These calculated values have been blurred a little, so none is exact

crystal & space group & system & theory & remark & result \\
\hline
wurtzite GaN & - & nearest-neighbour pair of the N interstitial and Al at a site normally held by Ga & approximate HSE06 & - & binding energy for all-neutral constituents 0.72 eV \\
fluorite CaF2 & - & interstitial Ar in the 0 charge state & approximate r2SCAN & - & hopping barrier for long-range diffusion (in all three dimensions) 0.78 eV \\
germanium & - & vacancy on the Ge site next to a H atom at an interstitial site & approximate HSE06 & at or just beyond a band edge in HSE06 & ε(+1/0) above the valence band maximum -0.16 eV \\
Nb & Im-3m & C migration by the interstitial mechanism, bcc & approximate r2SCAN & - & activation energy for migration (in all three dimensions) 1.13 eV \\
GeO2 & P3121 & Ni migration by the interstitial mechanism, α-quartz, charge +1, unpaired electrons: 1 & approximate HSE06 & - & migration energy (along [0 0 1]) 0 eV \\
wurtzite ZnO & - & Ag_Zn substitutional defect in the first coordination shell of one Cl atom in place of a host O atom & approximate HSE06 & - & neutral-state association energy 2.27 eV \\
cassiterite (SnO2) & - & F occupying one O site paired with Zn at a site normally held by Sn at nearest-neighbour distance & approximate HSE06 & - & pair binding energy (F_O(+1) + Zn_Sn(0) → F_O–Zn_Sn(+1)) 0.88 eV \\
zinc-blende BAs & - & one Si atom in place of a host B atom adjacent to C on the As sublattice & approximate HSE06 & - & binding energy (positive if they attract) (C_As(-1) + Si_B(+1) → C_As–Si_B(0)) 1.73 eV \\
sapphire (Al2O3) & - & complex of C at a site normally held by Al and the Zn_Al substitutional defect at nearest-neighbour separation & approximate HSE06 & - & distance of the +1/0 level below the conduction band 6.66 eV \\
wurtzite AlN & - & Ga substituting for Al and substitutional Mg on the Al site on neighbouring sites & approximate HSE06 & - & binding energy of the neutral pair 0.05 eV \\
β-Ga2O3 & - & Fe on Ga's site next to Li on Ga's site & approximate HSE06 & - & binding energy of the pair in charge state 0 -0.1 eV \\
CdTe & F-43m & interstitial indium diffusion, zinc-blende, charge +3 & approximate r2SCAN & In r2SCAN a form with the displaced host atom further from the guest, or the host further rearranged, lies up to 0.6 eV below the lowest compact form & rate-limiting migration barrier (in all three dimensions) 0.78 eV \\
HfZrO4 & Pc & nearest-neighbor pair of yttrium in place of one zirconium atom and carbon replacing an oxygen atom, an ordered alloy & approximate HSE06 & C_O–Y_Zr(+5) has rearranged away from the named sites; C_O–Y_Zr(+5) may not be converged; the host may rearrange around C_O–Y_Zr(+3) & transition level above valence band (+5/+3) 2.78 eV \\
monoclinic HfO2 & P21/c & Ba_Hf-La_Hf complex & approximate HSE06 & the host may rearrange around Ba_Hf–La_Hf(0); the host may rearrange around Ba_Hf(0) & fixed-charge binding energy for Ba_Hf(0) + La_Hf(0) → Ba_Hf–La_Hf(0) 0.28 eV \\
molybdenite (MoS2) & P63/mmc & nearest-neighbor pair of a Re_Mo substitution and substitutional C on the S sublattice & approximate HSE06 & - & transition level below conduction band (+1/0) 1.23 eV \\
cubic BN & - & S on the N site & approximate HSE06 & at or just beyond a band edge in HSE06 & +1/-1 level, VBM-referenced 5.49 eV \\
cubic AlAs & - & O on As's site next to interstitial H & approximate HSE06 & - & binding energy (positive if they attract) (O_As(+1) + H_i(-1) → O_As–H_i(0)) 1.93 eV \\
alpha-quartz SiO2 & - & N on O's site next to interstitial F & approximate HSE06 & N_O–F_i can rearrange into a lower defect; F_i can rearrange into a lower defect & charge-conserving binding energy for N_O(+1) + F_i(0) → N_O–F_i(+1) 3.12 eV \\
LaAlO3 & R-3c & interstitial calcium diffusion, rhombohedral, charge +2 & approximate r2SCAN & - & hopping barrier for long-range diffusion (along [1 2 -1]) 1.54 eV \\
SiGe, ordered as zinc blende (the real alloy is random) & - & Be_i^+2 & approximate r2SCAN & - & migration barrier (in all three dimensions) 0.03 eV \\
InGaZnO4 & P2/m & Al_Zn substitutional defect adjacent to a single Si atom replacing Ga, an ordered alloy & approximate HSE06 & - & charge-neutral pair binding energy -0.26 eV \\
silicon & - & single S atom replacing Si and Zn at a site normally held by Si side by side & approximate HSE06 & - & binding energy in the neutral charge state 3.1 eV \\
wurtzite BeO & - & Ni atom at an interstitial site, q = 0 & approximate HSE06 & - & migration energy (within the (0 0 1) plane) 0.46 eV \\
InP & F-43m & migration of interstitial C, zinc-blende, charge 0, unpaired electrons: 2 & approximate r2SCAN & If the spin changes on the way, to 0 unpaired electrons, the barrier in r2SCAN could be as low as 1.05 eV; If the spin changes on the way, to 0 unpaired electrons, the barrier in HSE06 could be as low as 1.12 eV & rate-limiting migration barrier (in all three dimensions) 1.02 eV \\